Estimates from a network trained on simulations for real and hypothetical materials (not simulated directly)

With ML-r2SCAN meta-GGA, we obtain for the (01$\bar{1}$2) facet of Al2 Pt1 Se2 (P$\bar{3}$m1, No. 164) a work function Φ of 4.91 eV.
With ML-r2SCAN meta-GGA, we obtain for the (101) facet of Ca2 Sc8 Ta5 (P2/c, No. 13) a work function Φ of 3.10 eV.